# Output of a DFT surrogate for real and hypothetical materials

Ag(100)–single-layer BiOI interface
functional: ML-r²SCAN+rVV10
unrelaxed work of adhesion: 0.50 J m-2

Sb(0001)–single-layer MoS<sub>2</sub> interface
functional: ML-r²SCAN+rVV10
unrelaxed work of adhesion: 0.26 J m-2

monolayer MoS2 on VS2
functional: ML-r²SCAN+rVV10
unrelaxed work of adhesion: 0.33 J m-2

Ga(010)–single-layer h-BN interface
functional: ML-r²SCAN+rVV10
unrelaxed work of adhesion: 0.22 J m-2

VN(100)–single-layer WSSe (S side down) interface
functional: ML-r²SCAN+rVV10
unrelaxed work of adhesion: 0.60 J m-2

W(111)–single-layer α-In<sub>2</sub>Se<sub>3</sub> (tetrahedral In down) interface
functional: ML-r²SCAN+rVV10
unrelaxed work of adhesion: 4.83 J m-2

monolayer GaSe on Ag(110)
functional: ML-r²SCAN+rVV10
unrelaxed work of adhesion: 0.53 J m-2

Ru(10-10)–single-layer InSe interface
functional: ML-r²SCAN+rVV10
unrelaxed work of adhesion: 3.72 J m-2

Bi(01-12)–single-layer SnSe<sub>2</sub> interface
functional: ML-r²SCAN+rVV10
unrelaxed work of adhesion: 0.41 J m-2

monolayer MoTe2 on Ti(0001)
functional: ML-r²SCAN+rVV10
unrelaxed work of adhesion: 1.61 J m-2

ZrC(100)–single-layer ZrSe<sub>3</sub> interface
functional: ML-r²SCAN+rVV10
unrelaxed work of adhesion: 1.00 J m-2

PtTe–single-layer PtTe<sub>2</sub> interface
functional: ML-r²SCAN+rVV10
unrelaxed work of adhesion: 0.45 J m-2